monoclinic Al₂Te₅ (space group #9), Al–Te antisite pair, charge: 0
functional: ML-r2SCAN+rVV10
formation energy of a pair of neighbouring anti-site defects: 2.31 eV

Y4SiSe3 (space group I4/mmm), Si and Y on each other's sites, charge: 0
functional: ML-DFT (r2SCAN)
formation energy of a pair of neighbouring anti-site defects: 8.83 eV

triclinic La₂Sr₁₃ (space group #2), La–Sr antisite pair, charge: 0
functional: ML-DFT (r2SCAN)
formation energy of a pair of neighbouring anti-site defects: -0.09 eV

Cs6K2Na3AgAu4F24 (space group R3), Na and Au on each other's sites, charge: 0
functional: ML-r2SCAN+rVV10
formation energy of a pair of neighbouring anti-site defects: 1.00 eV

tetragonal Ca₂Ni₂In (space group #127), In–Ni antisite pair, charge: 0
functional: ML-DFT (r2SCAN)
formation energy of a pair of neighbouring anti-site defects: 1.04 eV

hexagonal ordered Al₀.₂₅Ga₀.₇₅BO₃ (space group #176), Al–B antisite pair, charge: 0
functional: ML-DFT (r2SCAN)
formation energy of a pair of neighbouring anti-site defects: 2.75 eV

tetragonal Sr₂PtAu (space group #123), Au–Pt antisite pair, charge: 0
functional: ML-DFT (r2SCAN)
formation energy of a pair of neighbouring anti-site defects: 0.11 eV

tetragonal ScAgIrSi₂ (space group #119), Ir–Ag antisite pair, charge: 0
functional: ML-DFT (r2SCAN)
formation energy of a pair of neighbouring anti-site defects: 0.07 eV

chalcopyrite MgGeP₂, Mg–Ge antisite pair, charge: 0
functional: ML-r2SCAN+rVV10
formation energy of a pair of neighbouring anti-site defects: 1.64 eV

Ce4ThO9 (space group I-4), Th and Ce on each other's sites, charge: 0
functional: ML-r2SCAN+U
formation energy of a pair of neighbouring anti-site defects: -0.22 eV

tetragonal MnRh₃ (space group #139), Mn–Rh antisite pair, charge: 0
functional: ML-DFT (r2SCAN)
formation energy of a pair of neighbouring anti-site defects: 0.24 eV

cubic Th₃Ge₃Pb₄ (space group #220), Ge–Pb antisite pair, charge: 0
functional: ML-DFT (r2SCAN)
formation energy of a pair of neighbouring anti-site defects: 0.15 eV

Pd3GeS4 (space group Pmn21), Ge and Pd on each other's sites, charge: 0
functional: ML-DFT (r2SCAN)
formation energy of a pair of neighbouring anti-site defects: 1.41 eV

rhombohedral Sr₄TaO₆ (space group #167), Sr–O antisite pair, charge: 0
functional: ML-DFT (r2SCAN)
formation energy of a pair of neighbouring anti-site defects: 6.17 eV

monoclinic Sr₈PtIn₂ (space group #12), In–Pt antisite pair, charge: 0
functional: ML-DFT (r2SCAN)
formation energy of a pair of neighbouring anti-site defects: 0.53 eV

tetragonal CaIr₂Zn₉ (space group #141), Ca–Ir antisite pair, charge: 0
functional: ML-DFT (r2SCAN)
formation energy of a pair of neighbouring anti-site defects: 2.31 eV